# Predictions of a model fitted to DFT for materials that may not exist

AgCaF<sub>3</sub> (Pm-3m, #221) by ML-DFT-r2SCAN -> effective hole mass 5.1 mₑ
Mn<sub>14</sub>Ga<sub>13</sub>FeNi<sub>7</sub>Rh<sub>5</sub>(11-20) surface (R3m, #160) by ML-DFT-r2SCAN -> WF 4.49 eV
CaSb<sub>2</sub>Te<sub>4</sub> (P-1, #2) by ML-r2SCAN+rVV10 -> effective hole mass 0.58 mₑ
La<sub>6</sub>Mg<sub>4</sub>Sc<sub>2</sub>SiNi<sub>3</sub> (P1, #1) by ML-DFT-r2SCAN -> estimated energy band gap 0.00 eV